1. Cr16Ga3Te32As in Pmm2, #25: ML-r2SCAN+rVV10 formation energy -0.37 eV/atom
2. lanthanum zirconium oxide (La2ZrO5) in P21/c, #14: ML-PBEsol formation energy -3.52 eV/atom
3. actinium molybdenum oxide (Ac2MoO5) in Pnma, #62: ML-r²SCAN formation energy -3.09 eV/atom
4. Ti4Mn4ZnBiAsO18 in Cmm2, #35: ML-r2SCAN+U formation energy -2.40 eV/atom
5. intermetallic MgAgAu2 in I-4m2, #119: ML-r²SCAN formation energy -0.35 eV/atom
6. strontium iridium arsenide (SrIr2As4) in P3, #143: ML-r²SCAN formation energy -0.68 eV/atom
7. intermetallic PdGaIn4 in P4/mmm, #123: ML-r²SCAN formation energy -0.27 eV/atom
8. intermetallic Sc2Pt5Zn in Pbam, #55: ML-r²SCAN formation energy -1.13 eV/atom